ML estimates for materials that may not exist (not calculations).

Ca6Sc3Ga3Ru2Au2 (C2/m) was studied in ML-r²SCAN, where its reflectivity (550 nm) equals 52.0 %.
ErCaPd<sub>2</sub>In<sub>2</sub> (P-3m1) was studied in ML-r²SCAN, where its reflectivity (550 nm) equals 57.3 %.
Within ML-r²SCAN, ScOsRh2N (R-3m) is found to have a reflectivity (550 nm) of 57.6 %.
Within ML-r²SCAN, La<sub>2</sub>Ni<sub>7</sub>Ga<sub>3</sub> (P2/m) is found to have a reflectivity (550 nm) of 56.0 %.
Within ML-r²SCAN, SmZrSn (P-4) is found to have a reflectivity (550 nm) of 47.4 %.
PdMoSi (Pnma) was studied in ML-r²SCAN, where its reflectivity (550 nm) equals 52.8 %.
La2RhGa5 (Cmcm) was studied in ML-r²SCAN, where its reflectivity (550 nm) equals 55.9 %.
Within ML-r²SCAN, LaNiGe<sub>2</sub> (Cmcm) is found to have a reflectivity (550 nm) of 47.0 %.
Within ML-r²SCAN, SrLa<sub>2</sub>Hf<sub>3</sub>CoReMo<sub>4</sub> (R3) is found to have a reflectivity (550 nm) of 55.1 %.
Within ML-r²SCAN, Ti<sub>3</sub>FeCo<sub>2</sub>N<sub>5</sub> (Fm-3m) is found to have a reflectivity (550 nm) of 44.8 %.
Within ML-r²SCAN, Tb<sub>5</sub>Zn<sub>10</sub>Pd<sub>4</sub>Au<sub>5</sub> (C2/m) is found to have a reflectivity (550 nm) of 60.5 %.
Ag<sub>8</sub>BiSe<sub>6</sub> (R-3) was studied in ML-r²SCAN, where its reflectivity (550 nm) equals 33.5 %.
Within ML-r²SCAN, PdNi<sub>4</sub> (P4/mmm) is found to have a reflectivity (550 nm) of 69.9 %.
LaCoAl<sub>6</sub> (Fmmm) was studied in ML-r²SCAN, where its reflectivity (550 nm) equals 56.7 %.
CoBe<sub>3</sub>N<sub>4</sub> (Immm) was studied in ML-r²SCAN, where its reflectivity (550 nm) equals 43.6 %.
Within ML-r²SCAN, Tb<sub>12</sub>Nb<sub>5</sub>C<sub>15</sub> (P-62m) is found to have a reflectivity (550 nm) of 41.8 %.
Within ML-r²SCAN, HoCo2CuB2 (Cmmm) is found to have a reflectivity (550 nm) of 52.5 %.
Within ML-r²SCAN, Sc<sub>2</sub>AsSe (P4/mmm) is found to have a reflectivity (550 nm) of 29.0 %.
Ag<sub>3</sub>CuO (Cc) was studied in ML-r²SCAN, where its reflectivity (550 nm) equals 43.0 %.
Within ML-r²SCAN, La<sub>2</sub>MnPdGe<sub>4</sub> (Amm2) is found to have a reflectivity (550 nm) of 48.5 %.
Within ML-r²SCAN, PbCu<sub>2</sub>TeSe<sub>2</sub> (Imm2) is found to have a reflectivity (550 nm) of 33.1 %.
Y4Pd2Cu5 (P2/m) was studied in ML-r²SCAN, where its reflectivity (550 nm) equals 51.4 %.
Ba<sub>2</sub>La<sub>3</sub>Rh<sub>10</sub> (I4<sub>1</sub>/amd) was studied in ML-r²SCAN, where its reflectivity (550 nm) equals 55.6 %.
FeRh4Sn2Ga (P4/mmm) was studied in ML-r²SCAN, where its reflectivity (550 nm) equals 50.1 %.